Surrogate-model predictions

crystal & functional & work of separation [J/m²] \\
\hline
cubic TaN(100) on top of TiRe(111) & ML-predicted r2SCAN+rVV10 & 4.4 \\
W$_2$B(101) on top of NbP(001) & ML-predicted r2SCAN+rVV10 & 4.57 \\